According to ML-r2SCAN shifted to the HSE06 gap, BaSrRe2O6 [Cmc21] has an estimated optical absorption onset relative to E$_{g}$ of 0.305 eV. At the ML-r2SCAN+U shifted to the HSE06 gap level, RbTa(AsO4)2 [C2/m] shows an estimated optical absorption onset relative to E$_{g}$ of 0.307 eV. According to ML-r2SCAN+rVV10 shifted to the HSE06 gap, MgH$_{38}$C$_{30}$N$_{2}$O$_{7}$ [I4mm] has an estimated optical absorption onset relative to E$_{g}$ of 0.064 eV. At the ML-r2SCAN+rVV10 shifted to the HSE06 gap level, Ba4SbBr5 [Immm] shows an estimated optical absorption onset relative to E$_{g}$ of 0.060 eV. According to ML-r2SCAN shifted to the HSE06 gap, Mg$_{6}$N$_{3}$HBr$_{2}$ [P$\bar{1}$] has an estimated optical absorption onset relative to E$_{g}$ of 0.192 eV. According to ML-r2SCAN shifted to the HSE06 gap, Sr5NpAs5 [C2/m] has an estimated optical absorption onset relative to E$_{g}$ of 0.144 eV. At the ML-r2SCAN shifted to the HSE06 gap level, AgP$_{3}$O$_{8}$ [P$\bar{3}$m1] shows an estimated optical absorption onset relative to E$_{g}$ of 0.965 eV. According to ML-r2SCAN+rVV10 shifted to the HSE06 gap, PH$_{4}$Be$_{2}$(BO$_{3}$)F$_{2}$ [R3] has an estimated optical absorption onset relative to E$_{g}$ of 0.330 eV. According to ML-r2SCAN+rVV10 shifted to the HSE06 gap, As$_{2}$PdF$_{8}$ [C2/m] has an estimated optical absorption onset relative to E$_{g}$ of 0.200 eV. At the ML-r2SCAN+U shifted to the HSE06 gap level, Cs$_{3}$TlVCoF$_{11}$ [Immm] shows an estimated optical absorption onset relative to E$_{g}$ of 1.457 eV. According to ML-r2SCAN shifted to the HSE06 gap, CaAl$_{2}$O$_{4}$ [Imma] has an estimated optical absorption onset relative to E$_{g}$ of 0.513 eV. At the ML-r2SCAN+rVV10 shifted to the HSE06 gap level, Na$_{2}$MgTl$_{3}$AtBr$_{2}$Cl$_{4}$ [Immm] shows an estimated optical absorption onset relative to E$_{g}$ of 0.328 eV.